Compound	Space group	Case	Functional	Isotopically pure κph [W/mK]
KRb2BN2	Imm2	at 300 K	ML-r2SCAN	1.30